# Approximate values from a learned model (not simulated directly)

Al (111) (Fm-3m) on Bi2O2Se (103) (I4/mmm)
functional: ML-r2SCAN+rVV10 with HSE06 band edges
remark: this method failed a lab check
Schottky barrier to the conduction band: -0.55 eV

Ti3InN (111) (Pm-3m) on ZnSe (110) (F-43m)
functional: ML-r2SCAN+rVV10 with HSE06 band edges
remark: this method failed a lab check
Schottky barrier to the conduction band: 0.30 eV

Cr (110) (Im-3m) on SeS3 (01-12) (R-3c)
functional: ML-r2SCAN+rVV10 with HSE06 band edges
remark: this method failed a lab check
Schottky barrier to the conduction band: 0.92 eV

P6/mmm VB2(10-12) on P-3m1 HfS2(0001)
functional: ML-r2SCAN+rVV10 with HSE06 band edges
remark: this method failed a lab check
Schottky barrier to the conduction band: 0.26 eV

Zr5Al3C (10-10) (P63/mcm) on ZrO2 (101) (P42/nmc)
functional: ML-r2SCAN+rVV10 with HSE06 band edges
remark: this method failed a lab check
Schottky barrier to the conduction band: 1.23 eV

Cmcm Y3Ge4(001) on P42/mnm TiO2(101)
functional: ML-r2SCAN+rVV10 with HSE06 band edges
remark: this method failed a lab check
Schottky barrier to the conduction band: 0.40 eV

I4/mmm MoSi2(001) on P42/mnm ZnSb2O6(100)
functional: ML-r2SCAN+rVV10 with HSE06 band edges
remark: this method failed a lab check
Schottky barrier to the conduction band: -0.44 eV

BaAg5 (0001) (P6/mmm) on La2O3 (110) (Ia-3)
functional: ML-r2SCAN+rVV10 with HSE06 band edges
remark: this method failed a lab check
Schottky barrier to the conduction band: 1.66 eV

WC (11-20) (P-6m2) on BN (111)B (F-43m), fit 2
functional: ML-r2SCAN+rVV10 with HSE06 band edges
remark: this method failed a lab check
Schottky barrier to the conduction band: 3.58 eV

MoO2 (100) (P42/mnm) on AlAs (111)A (F-43m)
functional: ML-r2SCAN+rVV10 with HSE06 band edges
remark: this method failed a lab check
Schottky barrier to the conduction band: 1.34 eV

Tl (0001) (P63/mmc) on AlAs (110) (F-43m)
functional: ML-r2SCAN+rVV10 with HSE06 band edges
remark: this method failed a lab check
Schottky barrier to the conduction band: 0.98 eV

PdAs2 (110) (Pa-3) on CaO (100) (Fm-3m), fit 2
functional: ML-r2SCAN+rVV10 with HSE06 band edges
remark: this method failed a lab check
Schottky barrier to the conduction band: 2.95 eV

Mo2C (111) (Pbcn) on NiO (100) (Fm-3m)
functional: ML-r2SCAN+rVV10 with HSE06 band edges
remark: this method failed a lab check
Schottky barrier to the conduction band: 2.35 eV

Ta3Al2C (100) (P4132) on ZnS (10-10) (P63mc)
functional: ML-r2SCAN+rVV10 with HSE06 band edges
remark: this method failed a lab check
Schottky barrier to the conduction band: 1.26 eV

MoTe2 (001) (P21/m) on SiO2 (001) (I-42d)
functional: ML-r2SCAN+rVV10 with HSE06 band edges
remark: this method failed a lab check
Schottky barrier to the conduction band: 3.08 eV

PtSb (10-10) (P63/mmc) on TeO3 (01-12) (R-3c)
functional: ML-r2SCAN+rVV10 with HSE06 band edges
remark: this method failed a lab check
Schottky barrier to the conduction band: 0.04 eV

Ru2Si (100) (Pnma) on MgS (0001)A (P63mc)
functional: ML-r2SCAN+rVV10 with HSE06 band edges
remark: this method failed a lab check
Schottky barrier to the conduction band: 1.92 eV

SmRh (110) (Pm-3m) on CdCN2 (01-12) (R-3m)
functional: ML-r2SCAN+rVV10 with HSE06 band edges
remark: this method failed a lab check; 4f levels left out
Schottky barrier to the conduction band: 1.52 eV

P4/mmm TaRu(111) on R-3m RbDyS2(10-11)
functional: ML-r2SCAN+rVV10 with HSE06 band edges
remark: this method failed a lab check; 4f levels left out
Schottky barrier to the conduction band: 0.46 eV

NbN (100) (Fm-3m) on MgAl2O4 (100) (Fd-3m)
functional: ML-r2SCAN+rVV10 with HSE06 band edges
remark: this method failed a lab check
Schottky barrier to the conduction band: 2.71 eV

Bi2Ir2O7 (100) (Fd-3m) on NbFeSb (110) (F-43m)
functional: ML-r2SCAN+rVV10 with HSE06 band edges
remark: this method failed a lab check
Schottky barrier to the conduction band: 0.67 eV

Pm-3m VIr3(100) on Pm-3m BaZrO3(100)
functional: ML-r2SCAN+rVV10 with HSE06 band edges
remark: this method failed a lab check
Schottky barrier to the conduction band: 1.24 eV

Ni3S2 (01-12) (R32) on MgO (100) (Fm-3m), fit 2
functional: ML-r2SCAN+rVV10 with HSE06 band edges
remark: this method failed a lab check
Schottky barrier to the conduction band: 3.87 eV

Cmcm SrSn(010) on P42/ncm AuBr(001)
functional: ML-r2SCAN+rVV10 with HSE06 band edges
remark: this method failed a lab check
Schottky barrier to the conduction band: 0.84 eV